Predictions of a model fitted to DFT.

Sb2Se3 (100) (Pnma)/LiF (100) (Fm-3m) | ML-r²SCAN+rVV10 with HSE06 band edges | conduction-band edge of Sb2Se3 above that of LiF: -5.6 eV
Ca2Hf3Zn4 (P-3m1) | ML-DFT (r2SCAN) | RMS Fermi velocity: 3.2 ×10⁵ m/s